Values estimated by a neural network for known or invented materials (not first-principles results)

## MgS0.4375Se0.5Te0.0625/AlAs0.125P0.875 on Zn0.0625Cd0.9375S(001)
ML-HSE06 + spin-orbit coupling results
remark: this method failed a lab check
valence band offset ΔE_v (positive if lower in AlAs0.125P0.875): -1.01 eV

## In0.0625Al0.9375As0.3125P0.6875/AlxGa1−xP (x = 0.8125) heterojunction grown on GaAs(001)
ML-HSE06 + spin-orbit coupling results
remark: this method failed a lab check
valence band offset ΔE_v (positive if lower in Al0.8125Ga0.1875P): 0.04 eV